| formula | space group | system | theory | remark | result |
|---|---|---|---|---|---|
| Hg0.125Cd0.875S0.125Te0.875/Hg0.25Zn0.25Cd0.5Te on CdTe(001) | - | - | ML-HSE06 with spin–orbit coupling | this method failed a lab check | conduction band offset ΔEc (positive if lower in Hg0.125Cd0.875S0.125Te0.875) 0.1 eV |
| monoclinic ordered ZrSe0.5S1.5 | C2/m, #12 | gold incorporated on the zirconium sublattice (AuZr) | ML-HSE06 | further charges may be stable | transition level ε(0/−1) measured from the VBM 0.6 eV |